Output of a DFT surrogate for real and hypothetical materials

Q: What does ML-r²SCAN+rVV10 give for amorphous Si35W28Zn26As11 oxide (remark: a learned potential made the glass)?
A: The volumetric mass density is 4.32 g/cm³.